# Estimates from a network trained on simulations for materials that may not exist (not first-principles results)

* FeCo7 (311) surface (Fm-3m): ML-DFT (r2SCAN) specific surface energy 2.69 J m-2